Surrogate-model predictions for real and hypothetical materials

Calculations on Si0.849N0.151:H glass (14 at.% H, 2.304 g/cm3) with ML-DFT-r2SCAN (remark: a learned potential made the glass) yield a static dielectric constant of 14.6.

Calculations on C-Al-H-O glass (32 at.% Al, 21 at.% H and 5 at.% O, balance C, 2.075 g/cm3) with ML-DFT-r2SCAN (remark: a learned potential made the glass) yield a static dielectric constant of 8.7.

Calculations on Sb-Si-Te glass (37 at.% Si and 21 at.% Te, balance Sb) with ML-DFT-r2SCAN (remark: a learned potential made the glass) yield a static dielectric constant of 23.2.

Calculations on amorphous Si62Al20La18 oxynitride with 27% N with ML-DFT-r2SCAN (remark: a learned potential made the glass) yield a static dielectric constant of 9.9.

With ML-DFT-r2SCAN, we obtain for amorphous Al38Si6S38Te18 (remark: a learned potential made the glass) a static dielectric constant of 10.1.

With ML-DFT-r2SCAN, we obtain for amorphous Al55Y24Sn21 oxynitride with 23% N (remark: a learned potential made the glass) a static dielectric constant of 13.7.

Calculations on Sb-Te-Ga glass (40 at.% Te and 15 at.% Ga, balance Sb) with ML-DFT-r2SCAN (remark: a learned potential made the glass) yield a static dielectric constant of 35.5.

Calculations on Si₂₁.₆La₈.₇Zr₄.₅O₆₅.₂ glass with ML-DFT-r2SCAN (remark: a learned potential made the glass) yield a static dielectric constant of 10.2.